Learned estimates of DFT results for materials that may not exist.

ML-r²SCAN+rVV10 run on amorphous InZnHfOx (In:Zn:Hf = 81:11:8) (remark: a learned potential made the glass) finished: elastic modulus = 110 GPa
ML-r²SCAN+rVV10 run on amorphous Ge41Ga12Te47 (remark: a learned potential made the glass) finished: elastic modulus = 34 GPa
ML-r²SCAN+rVV10 run on amorphous Si-B-Ca-O-N (cation ratio Si:B:Ca = 70:26:4, N/(N+O) = 0.67) (remark: a learned potential made the glass) finished: elastic modulus = 165 GPa
ML-r²SCAN+rVV10 run on amorphous TaHfOx (Ta:Hf = 81:19) (remark: a learned potential made the glass) finished: elastic modulus = 99 GPa
ML-r²SCAN+rVV10 run on amorphous AlPNaBaOx (Al:P:Na:Ba = 46:25:24:5) (remark: a learned potential made the glass) finished: elastic modulus = 64 GPa
ML-r²SCAN+rVV10 run on amorphous Hf74B26 oxynitride with 36% N (remark: a learned potential made the glass) finished: elastic modulus = 145 GPa
ML-r²SCAN+rVV10 run on amorphous NbGeBTiOx (Nb:Ge:B:Ti = 39:28:20:13) (remark: a learned potential made the glass) finished: elastic modulus = 59 GPa
ML-r²SCAN+rVV10 run on amorphous Ni52La48 oxynitride with 47% N (remark: a learned potential made the glass) finished: elastic modulus = 79 GPa
ML-r²SCAN+rVV10 run on amorphous AlHfSrOx (Al:Hf:Sr = 78:17:5) (remark: a learned potential made the glass) finished: elastic modulus = 147 GPa
ML-DFT (r2SCAN) run on amorphous Ni–Cu–Si (63 at.% Ni, 7 at.% Cu and 30 at.% Si) (remark: a learned potential made the glass; the modulus is about 15% above a fully relaxed glass's) finished: elastic modulus = 132 GPa
ML-r²SCAN+rVV10 run on amorphous ZnSnGaOx (Zn:Sn:Ga = 38:33:29) (remark: a learned potential made the glass) finished: elastic modulus = 114 GPa
ML-r²SCAN+rVV10 run on amorphous Ga47Zn42Sn11 oxide (remark: a learned potential made the glass) finished: elastic modulus = 107 GPa